1. Sr0.5Pb0.5ZrO3/SrSnO3 interface, (001) orientation, at the in-plane lattice constant of KNbO3: an ML model of a dielectric-dependent hybrid + SOC (remark: this method failed a lab check) Ev(Sr0.5Pb0.5ZrO3) - Ev(SrSnO3) 1.62 eV
2. K0.5Ag0.5Ta0.75Nb0.25O3/LaAl0.75Y0.25O3 interface, (001) orientation, at the in-plane lattice constant of LaGaO3: an ML model of a dielectric-dependent hybrid + SOC (remark: this method failed a lab check) Ev(K0.5Ag0.5Ta0.75Nb0.25O3) - Ev(LaAl0.75Y0.25O3) 0.38 eV
3. La0.5Y0.5Al0.25Sc0.75O3/K0.5Ag0.5NbO3 interface, (001) orientation, at the in-plane lattice constant of LaSc0.25In0.75O3: an ML model of a dielectric-dependent hybrid + SOC (remark: this method failed a lab check) Ev(La0.5Y0.5Al0.25Sc0.75O3) - Ev(K0.5Ag0.5NbO3) -0.45 eV
4. La0.5Bi0.5ScO3/PbTi0.5Ge0.5O3 interface, (001) orientation, at the in-plane lattice constant of KNbO3: an ML model of a dielectric-dependent hybrid + SOC (remark: this method failed a lab check) Ev(La0.5Bi0.5ScO3) - Ev(PbTi0.5Ge0.5O3) -0.09 eV
5. PbSnO3/SrZrO3 on AgNbO3(001): an ML model of a dielectric-dependent hybrid + SOC (remark: this method failed a lab check) Ev(PbSnO3) - Ev(SrZrO3) 0.93 eV
6. BaTi0.5Ge0.5O3/LaAl0.5In0.5O3 interface, (001) orientation, at the in-plane lattice constant of NaTaO3: an ML model of a dielectric-dependent hybrid + SOC (remark: this method failed a lab check) Ev(BaTi0.5Ge0.5O3) - Ev(LaAl0.5In0.5O3) 0.15 eV
7. Ba0.5Pb0.5Hf0.25Sn0.75O3/BaTiO3 interface, (001) orientation, at the in-plane lattice constant of La0.5Bi0.5In0.5Y0.5O3: an ML model of a dielectric-dependent hybrid + SOC (remark: this method failed a lab check) Ev(Ba0.5Pb0.5Hf0.25Sn0.75O3) - Ev(BaTiO3) -0.30 eV
8. β-AlIn0.25Ga0.75O3/β-Al0.5In0.25Ga1.25O3 on β-Al0.5Ga1.5O3(001): an ML model of a dielectric-dependent hybrid + SOC (remark: this method failed a lab check) Ev(β-AlIn0.25Ga0.75O3) - Ev(β-Al0.5In0.25Ga1.25O3) -0.20 eV
9. KNbO3/BaZrO3 interface, (001) orientation, at the in-plane lattice constant of BaHf0.75Ti0.25O3: an ML model of a dielectric-dependent hybrid + SOC (remark: this method failed a lab check) Ev(KNbO3) - Ev(BaZrO3) 0.58 eV
10. La0.5Bi0.5LuO3/Ba0.5Pb0.5Sn0.25Ti0.75O3 interface, (001) orientation, at the in-plane lattice constant of NdScO3: an ML model of a dielectric-dependent hybrid + SOC (remark: this method failed a lab check) Ev(La0.5Bi0.5LuO3) - Ev(Ba0.5Pb0.5Sn0.25Ti0.75O3) 0.59 eV
11. BiGaO3/SrHf0.25Sn0.75O3 on CaZrO3(001): an ML model of a dielectric-dependent hybrid + SOC (remark: this method failed a lab check) Ev(BiGaO3) - Ev(SrHf0.25Sn0.75O3) 1.50 eV
12. CaSnO3/NaNbO3 interface, (001) orientation, at the in-plane lattice constant of BaSnO3: an ML model of a dielectric-dependent hybrid + SOC (remark: this method failed a lab check) Ev(CaSnO3) - Ev(NaNbO3) -0.82 eV
13. β-AlIn0.25Ga0.75O3/β-Al0.5In0.25Ga1.25O3 interface, (001) orientation, at the in-plane lattice constant of β-Al0.25Ga1.75O3: an ML model of a dielectric-dependent hybrid + SOC (remark: this method failed a lab check) Ev(β-AlIn0.25Ga0.75O3) - Ev(β-Al0.5In0.25Ga1.25O3) -0.20 eV
14. β-(Al0.125Ga0.875)2O3/β-Al0.5In0.5GaO3 interface, (−201) orientation, at the in-plane lattice constant of β-Al0.5In0.25Ga1.25O3: an ML model of a dielectric-dependent hybrid + SOC (remark: this method failed a lab check) Ev(β-Al0.25Ga1.75O3) - Ev(β-Al0.5In0.5GaO3) -0.38 eV
15. Ba0.5Sr0.5HfO3/PbHfO3 interface, (001) orientation, at the in-plane lattice constant of NaNbO3: an ML model of a dielectric-dependent hybrid + SOC (remark: this method failed a lab check) Ev(Ba0.5Sr0.5HfO3) - Ev(PbHfO3) -1.12 eV
16. β-Al0.5In0.5GaO3/β-Al1.5Ga0.5O3 on β-Al1.25In0.5Ga0.25O3(001): an ML model of a dielectric-dependent hybrid + SOC (remark: this method failed a lab check) Ev(β-Al0.5In0.5GaO3) - Ev(β-Al1.5Ga0.5O3) 0.49 eV
17. β-AlGaO3/β-Al0.75In0.5Ga0.75O3 on β-Al0.5Ga1.5O3(−201): an ML model of a dielectric-dependent hybrid + SOC (remark: this method failed a lab check) Ev(β-AlGaO3) - Ev(β-Al0.75In0.5Ga0.75O3) -0.54 eV
18. KTa0.5Nb0.5O3/Ba0.5Sr0.5ZrO3 on SrZrO3(001): an ML model of a dielectric-dependent hybrid + SOC (remark: this method failed a lab check) Ev(KTa0.5Nb0.5O3) - Ev(Ba0.5Sr0.5ZrO3) 0.59 eV
19. LaInO3/Ba0.5Pb0.5Hf0.5Ti0.5O3 on NaTaO3(001): an ML model of a dielectric-dependent hybrid + SOC (remark: this method failed a lab check) Ev(LaInO3) - Ev(Ba0.5Pb0.5Hf0.5Ti0.5O3) -0.43 eV
20. PbHfO3/Ba0.5Pb0.5TiO3 interface, (001) orientation, at the in-plane lattice constant of BaSn0.25Ti0.75O3: an ML model of a dielectric-dependent hybrid + SOC (remark: this method failed a lab check) Ev(PbHfO3) - Ev(Ba0.5Pb0.5TiO3) -0.04 eV
21. PbSnO3/La0.5Y0.5LuO3 interface, (001) orientation, at the in-plane lattice constant of PbHfO3: an ML model of a dielectric-dependent hybrid + SOC (remark: this method failed a lab check) Ev(PbSnO3) - Ev(La0.5Y0.5LuO3) 0.12 eV
22. β-(Al0.25Ga0.75)2O3/β-Al0.25In0.25Ga1.5O3 interface, (−201) orientation, at the in-plane lattice constant of β-In0.5Ga1.5O3: an ML model of a dielectric-dependent hybrid + SOC (remark: this method failed a lab check) Ev(β-Al0.5Ga1.5O3) - Ev(β-Al0.25In0.25Ga1.5O3) -0.03 eV
23. SrSnO3/Ba0.5Ca0.5Sn0.25Ge0.75O3 interface, (001) orientation, at the in-plane lattice constant of BaZr0.5Ti0.5O3: an ML model of a dielectric-dependent hybrid + SOC (remark: this method failed a lab check) Ev(SrSnO3) - Ev(Ba0.5Ca0.5Sn0.25Ge0.75O3) -0.56 eV
24. β-Ga2O3/β-Al0.5In0.5GaO3 on β-Al1.5Ga0.5O3(−201): an ML model of a dielectric-dependent hybrid + SOC (remark: this method failed a lab check) Ev(β-Ga2O3) - Ev(β-Al0.5In0.5GaO3) -0.48 eV
25. BaHf0.75Ti0.25O3/NaTaO3 on La0.5Y0.5ScO3(001): an ML model of a dielectric-dependent hybrid + SOC (remark: this method failed a lab check) Ev(BaHf0.75Ti0.25O3) - Ev(NaTaO3) -0.10 eV
26. NaSbO3/K0.5Ag0.5NbO3 interface, (001) orientation, at the in-plane lattice constant of SrTiO3: an ML model of a dielectric-dependent hybrid + SOC (remark: this method failed a lab check) Ev(NaSbO3) - Ev(K0.5Ag0.5NbO3) -1.29 eV
27. SrTiO3/Ba0.5Sr0.5TiO3 interface, (001) orientation, at the in-plane lattice constant of LaAl0.25Sc0.75O3: an ML model of a dielectric-dependent hybrid + SOC (remark: this method failed a lab check) Ev(SrTiO3) - Ev(Ba0.5Sr0.5TiO3) 0.01 eV
28. SrSnO3/CaSn0.75Ge0.25O3 interface, (001) orientation, at the in-plane lattice constant of BiSc0.75In0.25O3: an ML model of a dielectric-dependent hybrid + SOC (remark: this method failed a lab check) Ev(SrSnO3) - Ev(CaSn0.75Ge0.25O3) -0.11 eV
29. Ba0.5Sr0.5Zr0.25Ti0.75O3/Ba0.5Pb0.5Hf0.25Sn0.75O3 interface, (001) orientation, at the in-plane lattice constant of LaSc0.25In0.75O3: an ML model of a dielectric-dependent hybrid + SOC (remark: this method failed a lab check) Ev(Ba0.5Sr0.5Zr0.25Ti0.75O3) - Ev(Ba0.5Pb0.5Hf0.25Sn0.75O3) 0.14 eV
30. LaGa0.5Lu0.5O3/KNbO3 interface, (001) orientation, at the in-plane lattice constant of BiLuO3: an ML model of a dielectric-dependent hybrid + SOC (remark: this method failed a lab check) Ev(LaGa0.5Lu0.5O3) - Ev(KNbO3) -0.10 eV
31. β-Al0.75In0.25GaO3/β-AlGaO3 on β-InGaO3(−201): an ML model of a dielectric-dependent hybrid + SOC (remark: this method failed a lab check) Ev(β-Al0.75In0.25GaO3) - Ev(β-AlGaO3) 0.15 eV
32. Ca0.5Pb0.5Zr0.25Hf0.75O3/La0.5Bi0.5Lu0.5Y0.5O3 on Ba0.5Sr0.5Zr0.25Sn0.75O3(001): an ML model of a dielectric-dependent hybrid + SOC (remark: this method failed a lab check) Ev(Ca0.5Pb0.5Zr0.25Hf0.75O3) - Ev(La0.5Bi0.5Lu0.5Y0.5O3) 0.02 eV